ML-r2SCAN gives amorphous Fe63Co23N14 (remark: a learned potential made the glass) an energy of formation ΔE_f of 0.06 eV atom⁻¹.
ML-r²SCAN+rVV10 gives HgBe4Te5 (I4/m) a B_0 of 54 GPa.
ML-r²SCAN with HSE06 band edges predicts that the ZrRu/GaN (0001) metal-semiconductor junction (remark: this method failed a lab check) has a φ_Bn of 0.67 eV.
ML-r2SCAN gives Ba₁₅Cu₁₀Se₈S₁₂F₁₀ (#51) a B_0 of 56 GPa.